compound & space group & case & method & remark & result \\
\hline
rhombohedral InTiGePSe6 & R3 & selenium vacancy hopping, ion charge: -2, path: the easiest & ML-r²SCAN on a learned potential's paths & - & barrier height for migration 1.13 eV \\
cubic FrTaF6 & Ia-3 & - & ML-r²SCAN & - & formation energy -3.51 eV/atom \\
tetragonal BiOI (001) contacted by orthorhombic V3B4 (112) & - & - & ML-r²SCAN+rVV10 with HSE06 band edges & this method failed a lab check & n-type Schottky barrier -0.55 eV \\
amorphous Si53Sc47 oxynitride with 34% N & - & - & ML-r²SCAN+rVV10 & a learned potential made the glass & tensile modulus 130 GPa \\
Mn3Hf on amorphous Al2O3 & - & - & ML-r²SCAN & a learned potential made the glass & unrelaxed interfacial separation energy per unit area 3.03 J/m^2 \\
In0.375Ga0.625As0.4375P0.5625/In0.375Al0.625As0.4375P0.5625 heterojunction on a (110) In0.1875Ga0.8125As substrate & - & - & ML-HSE06+SOC & this method failed a lab check & valence-band edge of In0.375Ga0.625As0.4375P0.5625 above that of In0.375Al0.625As0.4375P0.5625 0.34 eV \\
orthorhombic CsThAgPo3 & Cmcm & (061) face & ML-r²SCAN+rVV10 & - & ionization potential (IP) 4.35 eV \\
amorphous SiO2/HfO2 with an oxide layer of 50% Ag and 50% Sr & - & - & ML-r²SCAN & a learned potential made the glass; this method failed a lab check; the HfO2 is largely crystalline & threshold voltage shift ΔV_th -1.169 V \\
Ba2TeAu2 & C2/m & (001) surface & ML-r²SCAN & - & workfunction 3.02 eV \\
TiSnSe3 & Pnma & Ti and Se on each other's sites, charge: 0 & ML-r²SCAN & - & energy required to interchange two atoms on nearby lattice sites 4.66 eV \\
hexagonal GaAl2As & P63/mmc & (10-10) face & ML-r²SCAN & - & γ_surf 0.58 J/m^2 \\
cementite-type Cr3C (011)/hexagonal AlN (10-10) interface & - & - & ML-r²SCAN+rVV10 & this method failed a lab check & work of separation per unit area 3.14 J/m^2 \\
Cs3Ba6As5Au6 & Pmm2 & - & ML-r²SCAN+rVV10 & - & effective mass of a hole (m*_h) 0.72 mₑ \\
rhombohedral Ce2Mg3ZrN6 & R-3m & temperature: 300 & ML-r²SCAN+rVV10 & - & κ_L (avg., isotopically pure, 300 K, r2SCAN-BTE) 9.0 W m-1 K-1 \\
hexagonal YGa3Se4 & P63mc & - & ML-r²SCAN+rVV10 & - & κ_L (avg., isotopically pure, 300 K, r2SCAN-BTE) 9.5 W m-1 K-1 \\
trigonal MgTa9CrGa & P3c1 & (01-11) face & ML-r²SCAN & - & γ_surf 2.35 J/m^2 \\
Pd2B/Si (111), with Au segregation & - & - & ML-r²SCAN with HSE06 band edges & this method failed a lab check & n-type Schottky barrier 0.63 eV \\
TlK2SbS4 & Ama2 & - & ML-HSE & - & estimated bandgap energy 2.90 eV \\
V4CoMo5 & P4/mmm & - & ML-r²SCAN & - & plasma energy 5.29 eV \\
crystalline W3Sc/a-HfSiO4 interface, with 7 interfacial O atoms per nm² & - & - & ML-r²SCAN & a learned potential made the glass; this method failed a lab check & effective metal work function 4.11 eV \\
tetragonal MgTi3Pd12 & P4/mmm & (100) face & ML-RPBE & - & CO adsorption energy (RPBE) -1.32 eV \\
Nb–La–Hf–O glass (15 at.% Nb, 10.1 at.% La, 7.5 at.% Hf and 67.5 at.% O) & - & - & ML-r²SCAN with HSE06's shift & a learned potential made the glass; this method failed a lab check & estimated Tauc optical gap 4.51 eV \\
Ru (10-10)–single-layer Bi2Se3 interface & - & - & ML-r²SCAN+rVV10 with HSE06 band edges & this method failed a lab check & n-type Schottky barrier -0.45 eV \\
monoclinic RbAgPdCl6 & P21 & - & ML-r²SCAN+U+rVV10 & - & estimated bandgap energy 0.69 eV \\
CaTeF & C2/m & - & ML-r²SCAN+rVV10 & - & electron effective mass m* 0.84 mₑ \\
solid solution of bismuth in molybdenum at a temperature of 550 K & - & - & ML-r²SCAN & - & grain boundary segregation free energy -1.65 eV \\
amorphous Ge29Sb11Se52Si8 & - & - & ML-r²SCAN & a learned potential made the glass & DC dielectric constant 16.6 \\
hexagonal RbMgBr3 & P63/mmc & (10-10) face, from the bulk band edges & ML-r²SCAN+rVV10 & - & ionization potential (IP) 6.12 eV \\
Pm-3m ScPt3(100) on Pm-3m ZrRh3(100) & - & - & ML-r²SCAN+rVV10 & this method failed a lab check & work of separation per unit area 5.32 J/m^2 \\
monoclinic Sn4Ge3 & C2/m & (312) face & ML-r²SCAN & - & γ_surf 0.73 J/m^2 \\
Pm-3m AuZn(111) on R-3c Al2O3(01-12) & - & - & ML-r²SCAN+rVV10 & this method failed a lab check & work of separation per unit area 1.08 J/m^2 \\
spinel MgIn2S4 & - & Li(Mg) & ML-r²SCAN with HSE06 band edges & further charges may be stable & (0/−) CTL above the VBM 0.51 eV \\